Machine-learning estimates, not calculations

Formula  System  Theory  Remark  Result
cuprite dicopper oxide  cobalt interstitial adjacent to a substitutional beryllium impurity at the copper site (Coᵢ–Be_Cu)  ML-estimated HSE06 hybrid DFT  shallow levels aren't counted  trap depth Ec − Et (+1/+2) 1.37 eV
zinc-blende boron nitride  iron interstitial adjacent to a substitutional chlorine impurity at the nitrogen site (Feᵢ–Cl_N)  surrogate HSE06 hybrid DFT  -  complex binding energy ((Cl_N–Feᵢ)⁺¹ from Cl_N⁺¹ + Feᵢ⁰, positive if bound) 1.7 eV